Predictions of a model fitted to DFT

ML-DFT-r2SCAN run on Ni₂Pt (#164), (01-11)-oriented surface finished: vacuum work function = 4.99 eV
ML-DFT-r2SCAN run on PtCo₆Al (#225) finished: ΔE_f = -0.12 eV atom⁻¹
ML-r²SCAN+rVV10 run on BaAl₄Te₇ (#31) finished: effective hole mass = 1.13 m₀
ML-DFT-r2SCAN run on Sr₁₄Al₂Ni₂Mo₃ (#166), (11-20)-oriented surface finished: vacuum work function = 2.45 eV
ML-DFT-r2SCAN run on NiPdCuZn (F-43m) finished: predicted band-gap energy = 0.00 eV
ML-DFT-r2SCAN run on Ba(BH4)2 (Pbcn) finished: modulus of rigidity (G) = 8.7 GPa
ML-DFT-r2SCAN run on Ca₃HfSi₂O₉ (#14) finished: high-frequency dielectric constant = 3.11
ML-r²SCAN on a learned potential's paths run on Sr₂Sc₂S₅ (#62), Sr vacancy diffusion, ion charge: 2, path: the easiest finished: diffusion barrier = 1.09 eV
ML-r²SCAN+rVV10 run on MoO₂(001) [P4₂/mnm]/LiI(111) [Fm-3m] stack (remark: this method failed a lab check) finished: work of interfacial separation = 0.85 J m-2
ML-r²SCAN+rVV10 run on FeNi₃(111) [Pm-3m]/NbRu(101) [P4/mmm] stack, fit 3 (remark: this method failed a lab check) finished: work of interfacial separation = 4.63 J m-2
ML-r²SCAN with hybrid band edges run on amorphous Ge1O0.61N0.26 on 4H-SiC (remark: a learned potential made the glass; this method failed a lab check) finished: electron tunneling barrier = -0.18 eV
ML-r²SCAN with HSE06 band edges run on GaN(0001) covered by LaSi (remark: this method failed a lab check) finished: electron injection barrier = 0.42 eV
ML-r²SCAN+rVV10 run on HgTi₂O₅ (#2) (remark: without LO-TO splitting) finished: ω_max(Γ) = 875 cm-1
ML-r²SCAN+rVV10 run on amorphous As₅₀Te₃₈Se₁₂ (remark: a learned potential made the glass) finished: modulus of elasticity = 19.4 GPa
ML-DFT-r2SCAN run on Cu3AlTe4 (P-43m) finished: modulus of rigidity (G) = 13.7 GPa
ML-r²SCAN+D3 run on amorphous S₅₃Ge₃₀As₁₇ (remark: a learned potential made the glass) finished: ΔE_f = -0.17 eV atom⁻¹